Surrogate-model predictions

crystal; theory; remark; W_sep [J/m2]
cubic LaMg3(110)/hexagonal Nb4AlC3(0001) junction; surrogate r2SCAN+rVV10; -; 2.8
orthorhombic Ni2Si(100)/rhombohedral CdCl2(0001) junction; surrogate r2SCAN+rVV10; this method failed a lab check: work of separation; 0.86
trigonal PbSb2O6(10-11)/orthorhombic BaI2(101) junction; surrogate r2SCAN+rVV10; -; 0.66
tetragonal CaMoO4(001)/cubic KI(100) junction; surrogate r2SCAN+rVV10; -; 0.4